formula, symmetry, case, theory, remark, result
glassy As₄₁Te₄₁Al₉Sb₉, -, -, ML-r2SCAN meta-GGA, a learned potential made the glass, zero-frequency dielectric constant 23.7
HgAuNaGeS₄, "I4̄, tetragonal", fluorine substituting for sulfur (F_S), ML-r²SCAN with HSE06 band edges, further charges may be stable, (+/0) charge transition level above the VBM 1.35 eV
(101̄1)-oriented Os₂MoNb₅ surface, "P3₁21, trigonal", -, ML-r2SCAN meta-GGA, -, work function 3.82 eV
amorphous Ti66Y25Hf9 oxide, -, -, ML-r²SCAN+rVV10, a learned potential made the glass, elastic modulus 126 GPa
Ag2CdSiSe2S2, C2, C on S's site, ML-HSE06 hybrid DFT, further charges may be stable, (0/−) charge transition level above the VBM 0.78 eV
"glassy TiO₂-MgO (43 mol% MgO, balance TiO₂)", -, -, ML-r²SCAN with HSE06's shift, a learned potential made the glass; this method failed a lab check, predicted Tauc gap 4.26 eV
In₀.₇₅Al₀.₂₅As/Al₀.₅₆₂₅Ga₀.₄₃₇₅Sb heterojunction (substrate: GaSb(001)), -, -, ML-HSE06 + spin-orbit coupling, this method failed a lab check, valence band offset ΔE_v (positive if lower in Al₀.₅₆₂₅Ga₀.₄₃₇₅Sb) -0.42 eV
MnLa₂O₂Se₂, "Cmc2₁, orthorhombic", "Seᵢ diffusion, ion charge: 2, path: the easiest", ML-HSE06 on a learned potential's paths, -, migration barrier 0.42 eV
Al₂TeAgB, "Cm, monoclinic", -, ML-r2SCAN meta-GGA, -, formation energy from the elements -0.09 eV per atom
MgSiO₃ (magnesium metasilicate), "R3̄, rhombohedral", chlorine substituting for oxygen (Cl_O), ML-HSE06 hybrid DFT, further charges may be stable, (0/−) charge transition level above the VBM 7.11 eV
ordered Sn₀.₂₅Ge₀.₂₅Si₀.₅, "I4̄2d, tetragonal", -, ML-r2SCAN meta-GGA, -, electron effective mass 0.29 m_0
NpLu₂Rb₂Te₆, "C2/m, monoclinic", -, ML-r²SCAN+rVV10, -, electron effective mass 5.4 m_0